Output of a DFT surrogate for real and hypothetical materials (not simulated directly):

At the ML-DFT-r2SCAN level, Mg₂IrCu₃ (R3̄m, rhombohedral) shows a bulk modulus of 129 GPa.
At the ML-r2SCAN+rVV10 with HSE06 band edges level, NaCl-type NaI(100) contacted by fcc Cu(110) (remark: this method failed a lab check) shows a barrier height ΦBn of 1.61 eV.
At the ML-DFT-r2SCAN level, Li5InO4 (Pmmn) shows a bulk modulus of 77 GPa.
At the ML-DFT-HSE06 level, the (001) facet of Ba₂FeWO₆ (I4/mmm, tetragonal) (from the bulk band edges) shows an IP of 2.69 eV.
According to ML-DFT-r2SCAN, MnFe₅Al₆ (C2/m, monoclinic) has a resistivity ρ at 300 K of 52 μΩ cm.
According to ML-DFT-r2SCAN, SrMgZn₁₃CuNi₃ (Cm, monoclinic) has a formation energy per atom of -0.15 eV/atom.
At the ML-DFT-r2SCAN level, Sr2Rh3PdGe4 (P-4m2) shows an intraband plasma frequency of 4.09 eV.
According to ML-r2SCAN+rVV10, cubic SnTe(100)/cubic Si(100), fit 2 (remark: this method failed a lab check) has a work of separation (WoS) of 1.29 J/m^2.
According to ML-r2SCAN+rVV10 with HSE06 band edges, a vacancy on the gallium sublattice (V_Ga) in Sr₂GaGeP (Fdd2, orthorhombic) (remark: further charges may be stable) has a transition level ε(+/0) measured from the VBM of 0.53 eV.
According to ML-r2SCAN with hybrid band edges, Pr₂O₃ on monolayer MoS₂ (remark: a learned potential made the glass; this method failed a lab check; 4f levels left out) has a conduction band offset (insulator relative to the semiconductor) of 3.48 eV.
According to ML-r2SCAN+rVV10, a RuO₂(110) contact to monolayer SnSe₂ has an unrelaxed work of separation W_sep of 0.38 J/m^2.
At the ML-DFT-r2SCAN level, Ca₅(PO₄)₃Br (Cm, monoclinic) shows a G of 38.9 GPa.